AlNdO3(100) (Pm-3m) (from the bulk band edges) was studied in ML-hybrid DFT (HSE06) (remark: 4f levels left out), where its VBM depth below vacuum equals 5.60 eV.
Within ML-hybrid DFT (HSE06), ZnMg2O3(010) (Cc) (from the bulk band edges) is found to have a VBM depth below vacuum of 6.75 eV.
RuCu2H6(110) (Fm-3m) (from the bulk band edges) was studied in ML-hybrid DFT (HSE06), where its VBM depth below vacuum equals 6.03 eV.
Within ML-DFT (r2SCAN), the (011) surface of SbO(VO4) (P212121) (from the bulk band edges) is found to have a VBM depth below vacuum of 9.25 eV.
The (10-10) surface of HgIn2Se2 (P-6m2) (from the bulk band edges) was studied in ML-r²SCAN+rVV10, where its VBM depth below vacuum equals 5.24 eV.
SrCsBr3(11-20) (R3m) (from the bulk band edges) was studied in ML-hybrid DFT (HSE06), where its VBM depth below vacuum equals 7.51 eV.
half-Heusler SnPtHf(211) (from the bulk band edges) was studied in ML-hybrid DFT (HSE06), where its VBM depth below vacuum equals 4.62 eV.
CuLaSrTe3(001) (Pnma) (from the bulk band edges) was studied in ML-r²SCAN+rVV10, where its VBM depth below vacuum equals 3.49 eV.